Machine-learning estimates, not calculations

At the ML-estimated r2SCAN+rVV10 level, tantalum hemicarbide (01-11) on top of Ti2AlN(0001) shows a work of separation of 4.48 J/m².